Estimated by a model fitted to DFT

We ran ML-HSE on v_O–N_O in baddeleyite-type hafnium oxide (remark: shallow levels aren't counted) and found that its (4+/+) charge transition level above the VBM is 1.31 eV.
We ran surrogate HSE on O_i–C_O in alpha-alumina (space group R-3c) (remark: shallow levels aren't counted) and found that its (−/2−) charge transition level above the VBM is 5.37 eV.
We ran ML-HSE on interstitial Li next to interstitial Mn in wurtzite AlN (space group P63mc) (remark: shallow levels aren't counted) and found that its (4+/3+) charge transition level above the VBM is 0.36 eV.
When Sr_Hf–Al_Zr in monoclinic HZO (HfZrO4) (space group Pc) (ordered alloy) is calculated with ML-estimated HSE (remark: shallow levels aren't counted), the (+/0) charge transition level above the VBM is 0.73 eV.
When O_i–N_O in β-gallium oxide is calculated with ML-HSE (remark: shallow levels aren't counted), the (−/3−) charge transition level above the VBM is 3.88 eV.
We ran ML-estimated HSE on H_i–Lu_C in 4H-silicon carbide (remark: shallow levels aren't counted) and found that its (3+/2+) charge transition level above the VBM is 0.1 eV.
We ran ML-HSE on N_i–P_Si in alpha-quartz silica (space group P3221) (remark: shallow levels aren't counted) and found that its (2+/+) charge transition level above the VBM is 0.98 eV.
We ran surrogate HSE on N_i–Li_i in A-lanthanum oxide (remark: shallow levels aren't counted) and found that its (2+/0) charge transition level above the VBM is 2.39 eV.
When Pt_Si–Ge_Si in silicon-I is calculated with ML-estimated HSE (remark: shallow levels aren't counted), the (0/−) charge transition level above the VBM is 0.93 eV.
We ran surrogate HSE on Lu on Si's site next to a vacancy of Hf in HfSiO4 (space group I41/amd) (remark: shallow levels aren't counted) and found that its (0/−) charge transition level above the VBM is 1.65 eV.
We ran ML-HSE on Mg on Zn's site next to N on O's site in wurtzite ZnO (space group P63mc) (remark: shallow levels aren't counted) and found that its (3+/0) charge transition level above the VBM is 0.45 eV.
When Fe on Ga's site next to interstitial Cu in wurtzite GaN (space group P63mc) is calculated with ML-estimated HSE (remark: shallow levels aren't counted), the (2+/+) charge transition level above the VBM is 0.73 eV.
We ran ML-estimated HSE on La on Zr's site next to interstitial Cu in monoclinic ZrO2 (space group P21/c) (remark: shallow levels aren't counted) and found that its (0/2−) charge transition level above the VBM is 4.74 eV.
We ran ML-HSE on Be_i–Ge_In in bixbyite indium oxide (remark: shallow levels aren't counted) and found that its (3+/+) charge transition level above the VBM is 2.51 eV.